{"compound": "ZrTaNbCo9", "space_group": "P4/mmm", "method": "ML-r²SCAN", "saturation magnetization [T]": 0.513}
{"compound": "Ce2AgSb4", "space_group": "P-4m2", "method": "ML-r²SCAN+rVV10", "saturation magnetization [T]": 0.016}
{"compound": "Au2ReN6", "space_group": "P42/mnm", "method": "ML-r²SCAN", "saturation magnetization [T]": 0.000}
{"compound": "MnBO3", "space_group": "C2/c", "method": "ML-r²SCAN+U", "saturation magnetization [T]": 0.874}
{"compound": "V3Si2O5(OH)4", "space_group": "R-3m", "method": "ML-r²SCAN+U", "saturation magnetization [T]": 0.012}
{"compound": "Y2Ti9GaFe6C3", "space_group": "P4/mmm", "method": "ML-r²SCAN", "saturation magnetization [T]": 0.141}
{"compound": "TaMn17NbP2", "space_group": "C2/m", "method": "ML-r²SCAN", "saturation magnetization [T]": 0.022}
{"compound": "α-EuB3O6", "method": "ML-r²SCAN", "saturation magnetization [T]": 0.718}
{"compound": "Co4Sc3Cr2V3O16", "space_group": "P2", "method": "ML-r²SCAN", "saturation magnetization [T]": 0.004}
{"compound": "Mn3WO6", "space_group": "R-3", "method": "ML-HSE", "saturation magnetization [T]": 0.000}
{"compound": "CsCuF3", "space_group": "C2/m", "method": "ML-r²SCAN+rVV10", "saturation magnetization [T]": 0.007}
{"compound": "MnZn2", "space_group": "I4/mmm", "method": "ML-r²SCAN", "saturation magnetization [T]": 0.975}
{"compound": "NiZr2", "space_group": "P-3m1", "method": "ML-r²SCAN", "saturation magnetization [T]": 0.032}
{"compound": "MnPtIn", "space_group": "F-43m", "method": "ML-r²SCAN", "saturation magnetization [T]": 0.679}
{"compound": "Na2Mn13C3", "space_group": "I4/mmm", "method": "ML-r²SCAN", "saturation magnetization [T]": 0.018}
{"compound": "GdWN2", "space_group": "Pnma", "method": "ML-r²SCAN", "saturation magnetization [T]": 0.019}